Provenance: each value below was estimated by a machine-learned model emulating the named method, and none was calculated or measured. Some random noise has been added.

In the ML-r2SCAN description of an overlayer of Au(001) on ReB2(10-10) (rhenium diboride type) with 6.2 atoms/nm² of N at the buried interface (remark: not checked against measurements), the relaxed work of separation (impurity left on the energetically preferred surface) is 1.3 J/m2.
Here the interface segregation energy for Sn substituting for Si at the a-Y0.8Sr0.2O1.4/Si(100) interface (remark: an idealized interface; a learned potential made the glass) is given by ML-r2SCAN as -0.29 eV.
According to ML-HSE06, the incremental interstitial binding energy for the Zn interstitial added to the In4V complex in diamond cubic Si (Fd$\bar{3}$m, #227) (remark: all defects neutral) equals 1.59 eV.
What does ML-HSE06 give for the binding energy (positive if they attract) (between neutral defects) of a Pd–Zn defect pair (Pd<sub>Ge</sub>–Zn<sub>i</sub>) in zincblende SiGe (F-43m, atomically ordered alloy)? 2.37 eV.
System: La on Si's site next to Sn on Si's site in 4H-SiC (P63mc); functional: ML-HSE06; complex binding energy for neutral pair from neutral constituents (> 0 is attractive): about -0.1 eV.
Our ML-r2SCAN estimate of the interface segregation energy (referenced to the dopant inside the semiconductor, negative if the best interface site attracts it) for Sc3Si5 (AlB2 type with ordered vacancies) on SiGe(110) with the Na_i defect at the interface (remark: an idealized interface) is -1.2 eV.
Going by ML-HSE06, the association energy (neutral pair from neutral constituents, isolated defects minus complex) for a complex of the sodium interstitial and titanium on a lattice site in Si should be 0.89 eV.
Density functional theory with ML-r2SCAN puts the bulk-to-interface transfer energy (dopant energy at the best interface site minus that in the semiconductor) for Be on a host lattice site at an interface site in the Pt/Si(100) stack (remark: an idealized interface) at -2.11 eV.
The binding energy (positive if they attract) (between neutral defects) obtained with ML-HSE06 for the Cr-Mg pair (CrSi–MgGe) in zinc-blende Si₀.₅Ge₀.₅ (an ordered alloy) is 1.0 eV.
With ML-r2SCAN, the segregation energy per dopant atom for interstitial F placed at the Ru-on-Ge(110) interface (remark: an idealized interface) is about -1.08 eV.
For the Ru(0001)/MgGa2O4(001) (spinel type) interface after the addition of 13.0 atoms of F per square nanometre (remark: this method failed a lab check: a work of adhesion's change between two substrates), we find the ML-r2SCAN+rVV10 separation energy per unit area (after relaxation, impurity kept on the side that minimizes the energy) to be about 0.66 J/m2.
The value we adopt for the ML-HSE06 trap binding energy (last interstitial only, all species neutral, positive if trapped) of a vacancy whose nearest neighbours include two N in diamond-cubic Ge with the Zr_i defect attached is 4.6 eV.
Modelling Ca on Si's site next to O on Ge's site in zinc-blende SiGe (F-43m, an ordered alloy) with ML-HSE06, one finds that the binding energy E_b (isolated defects minus complex) for neutral pair from neutral constituents is 4.1 eV.
